A fitted model's guesses (not first-principles results):

- NiMgY2O6 in #174: ML-r2SCAN+U shifted to the HSE06 gap refractive index in the long-wavelength limit 2.30
- PbBiCoMn3O9 in #1: ML-r2SCAN+U shifted to the HSE06 gap refractive index in the long-wavelength limit 2.65
- Sn5H6MnN2O6 in #14: ML-r2SCAN+U+rVV10 shifted to the HSE06 gap refractive index in the long-wavelength limit 2.13
- Sn12H16FeN6O2S2 in #2: ML-r2SCAN+rVV10 shifted to the HSE06 gap refractive index in the long-wavelength limit 2.45
- Pd2CdK2O6 in #12: ML-r2SCAN shifted to the HSE06 gap refractive index in the long-wavelength limit 2.29
- ordered V3Pb5Br0.5Cl0.5O12 in #166: ML-r2SCAN shifted to the HSE06 gap refractive index in the long-wavelength limit 2.24
- SbH24C29N2O5F3 in #8: ML-r2SCAN+rVV10 shifted to the HSE06 gap refractive index in the long-wavelength limit 1.78
- Ba5La2Al2ZrO13 in P63/mmc: ML-r2SCAN shifted to the HSE06 gap refractive index in the long-wavelength limit 1.87
- AgRbF5 in #71: ML-r2SCAN shifted to the HSE06 gap refractive index in the long-wavelength limit 2.80
- RaLaKO3 in #15: ML-r2SCAN shifted to the HSE06 gap refractive index in the long-wavelength limit 1.87
- NiCaTeO6 in #149: ML-r2SCAN+U shifted to the HSE06 gap refractive index in the long-wavelength limit 2.17
- ordered AgSe0.5S1.5 in #9: ML-r2SCAN shifted to the HSE06 gap refractive index in the long-wavelength limit 2.71
- Al2Se2S in #166: ML-r2SCAN+rVV10 shifted to the HSE06 gap refractive index in the long-wavelength limit 2.59
- RbLiHPO3 in #5: ML-r2SCAN+rVV10 shifted to the HSE06 gap refractive index in the long-wavelength limit 1.560
- Co3Fe2Sc3Ca8O23 in #1: ML-r2SCAN+U shifted to the HSE06 gap refractive index in the long-wavelength limit 2.77
- V2SnO6 in #2: ML-r2SCAN+U shifted to the HSE06 gap refractive index in the long-wavelength limit 2.36